Values estimated by a neural network.

Formula & Theory & Remark & Elastic modulus [GPa] \\
\hline
Ta0.41Si0.32Zr0.27O2.205 glass & ML-r2SCAN+rVV10 & a learned potential made the glass & 85 \\